Predictions of a model fitted to DFT

| Crystal | Symmetry | System | Theory | Result |
|---|---|---|---|---|
| AuIn5Se8 | P-42m, No. 111 | at T = 300 K | ML-r2SCAN | isotopically pure lattice thermal conductivity 0.73 W/(m K) |
| Sm2Te2O7 | Fd-3m | - | ML-r2SCAN | mean lattice thermal conductivity with one isotope of each element at 300 K by the Boltzmann equation in r2SCAN 1.94 W/(m K) |
| MgCGeSe | R3m | temperature: 300 | ML-r2SCAN+rVV10 | mean lattice thermal conductivity with one isotope of each element at 300 K by the Boltzmann equation in r2SCAN 46 W/(m K) |
| CaF6NiZn | P4_2nm, No. 102 | at T = 300 K | ML-r2SCAN+U | isotopically pure lattice thermal conductivity 4.1 W/(m K) |
| NbO7Y3 | C222_1, No. 20 | at T = 300 K | ML-r2SCAN | isotopically pure lattice thermal conductivity 2.37 W/(m K) |
| Au2SiS3 | Pnnm | at 300 K | ML-r2SCAN+rVV10 | isotopically pure lattice thermal conductivity 2.67 W/(m K) |
| Au2O4Sc | C2/c, No. 15 | - | ML-r2SCAN | mean lattice thermal conductivity with one isotope of each element at 300 K by the Boltzmann equation in r2SCAN 7.5 W/(m K) |
| Al2AsGeSiTe3 | Cc, No. 9 | - | ML-r2SCAN+D4 | mean lattice thermal conductivity with one isotope of each element at 300 K by the Boltzmann equation in r2SCAN 7.9 W/(m K) |
| Ba3PCl3 | Pm-3m | at 300 K | ML-r2SCAN+rVV10 | isotopically pure lattice thermal conductivity 2.14 W/(m K) |
| SrAl(BO3)F2 | P-62c | - | ML-r2SCAN | mean lattice thermal conductivity with one isotope of each element at 300 K by the Boltzmann equation in r2SCAN 1.81 W/(m K) |
| EuLiLu2NaRb2Se6 | Cm, No. 8 | at T = 300 K | ML-r2SCAN+rVV10 | isotopically pure lattice thermal conductivity 2.06 W/(m K) |
| BaMnS3 | P6_3/mmc, No. 194 | at T = 300 K | ML-r2SCAN+rVV10 | isotopically pure lattice thermal conductivity 3.20 W/(m K) |
| SrZnGa6TeS10 | P4 | - | ML-r2SCAN+rVV10 | mean lattice thermal conductivity with one isotope of each element at 300 K by the Boltzmann equation in r2SCAN 1.17 W/(m K) |
| CaSiO3 | R-3 | - | ML-r2SCAN | mean lattice thermal conductivity with one isotope of each element at 300 K by the Boltzmann equation in r2SCAN 11.5 W/(m K) |
| GeHNO | C2/m, No. 12 | temperature: 300 | ML-r2SCAN+rVV10 | mean lattice thermal conductivity with one isotope of each element at 300 K by the Boltzmann equation in r2SCAN 34 W/(m K) |
| Se3SnSr | Pnma, No. 62 | temperature: 300 | ML-r2SCAN+rVV10 | mean lattice thermal conductivity with one isotope of each element at 300 K by the Boltzmann equation in r2SCAN 1.75 W/(m K) |